Approximate values from a learned model for materials that may not exist.

amorphous Ni79Al21 oxynitride with 18% N was studied in ML-HSE (remark: a learned potential made the glass), where its estimated gap with tail states equals 3.41 eV.
Within ML-HSE, melt-quenched amorphous Se-Sb-Ge (31 at.% Sb and 10 at.% Ge, balance Se) (remark: a learned potential made the glass) is found to have an estimated gap without tail states of 1.98 eV.
Within ML-HSE, melt-quenched amorphous silicon aluminum yttrium titanium oxide (Al/(Si+Al+Y+Ti) = 0.23, Y/(Si+Al+Y+Ti) = 0.2, Ti/(Si+Al+Y+Ti) = 0.1) (remark: a learned potential made the glass) is found to have an estimated gap with tail states of 4.75 eV.
melt-quenched amorphous Se-As-Te-Sb-Ge (24 at.% As, 13 at.% Te, 11 at.% Sb and 7 at.% Ge, balance Se) was studied in ML-r²SCAN+D3 (remark: a learned potential made the glass), where its estimated gap without tail states equals 1.48 eV.
melt-quenched amorphous SiLaTaON (25.5 at.% Si, 10.3 at.% La, 2.3 at.% Ta, 41.5 at.% O and 20.4 at.% N) was studied in ML-HSE (remark: a learned potential made the glass), where its estimated gap with tail states equals 4.15 eV.
amorphous Si56Al44 oxynitride with 26% N was studied in ML-r²SCAN (remark: a learned potential made the glass), where its estimated gap with tail states equals 3.66 eV.
Within ML-r²SCAN, amorphous Al92Mn8 oxynitride with 33% N (remark: a learned potential made the glass) is found to have an estimated gap with tail states of 2.56 eV.
melt-quenched amorphous aluminum silicon tantalum oxide (Al<sub>0.84</sub>Si<sub>0.1</sub>Ta<sub>0.06</sub>O<sub>1.61</sub>) was studied in ML-HSE (remark: a learned potential made the glass), where its estimated gap with tail states equals 5.31 eV.
Within ML-r²SCAN+D3, amorphous Ge13As9Si15Se63 (remark: a learned potential made the glass) is found to have an estimated gap without tail states of 1.90 eV.
Within ML-r²SCAN, melt-quenched amorphous SiTiON (22.9 at.% Si, 14.6 at.% Ti, 37.5 at.% O and 25 at.% N) (remark: a learned potential made the glass) is found to have an estimated gap with tail states of 1.92 eV.
amorphous Sb46Ga6Se21S27 was studied in ML-HSE (remark: a learned potential made the glass), where its estimated gap without tail states equals 1.71 eV.
melt-quenched amorphous silicon tantalum titanium oxide (Si<sub>0.85</sub>Ta<sub>0.12</sub>Ti<sub>0.03</sub>O<sub>2.06</sub>) was studied in ML-r²SCAN (remark: a learned potential made the glass), where its estimated gap with tail states equals 4.27 eV.
melt-quenched amorphous Se-As-Sb (9 at.% As and 9 at.% Sb, balance Se) was studied in ML-r²SCAN+D3 (remark: a learned potential made the glass), where its estimated gap without tail states equals 1.37 eV.
melt-quenched amorphous MgSiON (28.7 at.% Mg, 16.1 at.% Si, 43.6 at.% O and 11.6 at.% N) was studied in ML-HSE (remark: a learned potential made the glass), where its estimated gap with tail states equals 4.05 eV.
Within ML-r²SCAN, amorphous La53Ga47 oxide (remark: a learned potential made the glass) is found to have an estimated gap with tail states of 3.74 eV.
Within ML-r²SCAN, melt-quenched amorphous SiTaMgON (25.6 at.% Si, 8.2 at.% Ta, 3.3 at.% Mg, 38.3 at.% O and 24.5 at.% N) (remark: a learned potential made the glass) is found to have an estimated gap with tail states of 2.46 eV.
Within ML-r²SCAN, amorphous Si45Y34Mg21 oxynitride with 7% N (remark: a learned potential made the glass) is found to have an estimated gap with tail states of 3.99 eV.
Within ML-HSE, melt-quenched amorphous aluminum titanium tantalum oxide (Ti/(Al+Ti+Ta) = 0.36, Ta/(Al+Ti+Ta) = 0.21) (remark: a learned potential made the glass) is found to have an estimated gap with tail states of 4.29 eV.
Within ML-HSE, melt-quenched amorphous AlSiON (21 at.% Al, 18.6 at.% Si, 43.5 at.% O and 16.9 at.% N) (remark: a learned potential made the glass) is found to have an estimated gap with tail states of 4.45 eV.
Within ML-HSE, melt-quenched amorphous silicon yttrium magnesium oxide (Y/(Si+Y+Mg) = 0.32, Mg/(Si+Y+Mg) = 0.2) (remark: a learned potential made the glass) is found to have an estimated gap with tail states of 5.63 eV.
Within ML-r²SCAN, melt-quenched amorphous tellurium tantalum strontium titanium oxide (Ta/(Te+Ta+Sr+Ti) = 0.32, Sr/(Te+Ta+Sr+Ti) = 0.16, Ti/(Te+Ta+Sr+Ti) = 0.13) (remark: a learned potential made the glass) is found to have an estimated gap with tail states of 2.89 eV.
Within ML-HSE, melt-quenched amorphous silicon strontium titanium tantalum oxide (Sr/(Si+Sr+Ti+Ta) = 0.24, Ti/(Si+Sr+Ti+Ta) = 0.16, Ta/(Si+Sr+Ti+Ta) = 0.04) (remark: a learned potential made the glass) is found to have an estimated gap with tail states of 4.65 eV.
Within ML-r²SCAN+D3, melt-quenched amorphous Se-Ge-Sb-Te (26 at.% Ge, 22 at.% Sb and 21 at.% Te, balance Se) (remark: a learned potential made the glass) is found to have an estimated gap without tail states of 1.17 eV.
Within ML-HSE, melt-quenched amorphous As-Se-S-Si (22 at.% Se, 21 at.% S and 7 at.% Si, balance As) (remark: a learned potential made the glass) is found to have an estimated gap without tail states of 2.22 eV.